ML-r²SCAN predicts that LaScSi4Sn4 (Imma) has an intrinsic resistivity at 300 K of 29.5 μΩ-cm.
ML-r2SCAN with HSE06 band edges predicts that As on Sn's site in Cu2BeSnS4 (I-42m) (in the growth that favours it most) (remark: further charges may be stable) has a defect formation energy at mid-gap of 1.12 eV.
ML-r²SCAN predicts that silicon dissolved at low concentration in Au has an enthalpy of solution from the pure element of 0.98 eV.
ML-r²SCAN predicts that zirconium niobium oxide (Zr5Nb3O) (P63/mcm) has a bulk modulus B of 135 GPa.
ML-r²SCAN gives the Ga2AsSb (001)–GdB6 interface an interfacial energy γ of 0.66 J/m².
ML-r2SCAN+rVV10 with HSE06 band edges gives Fm-3m LiCl(100) on Fm-3m LaP(100) a ΔEv (LiCl relative to LaP) of -3.91 eV.
ML-r2SCAN with hybrid band edges predicts that the a-Ca2Tb2O5/GaN insulator-semiconductor interface (remark: a learned potential made the glass; this method failed a lab check; 4f levels left out) has a conduction-edge offset (Ca2Tb2O5 relative to GaN) of 1.21 eV.
ML-r2SCAN with HSE06's shift predicts that amorphous Ni65Al35 oxynitride with 60% N (remark: a learned potential made the glass; this method failed a lab check) has a predicted Tauc bandgap Eg of 2.96 eV.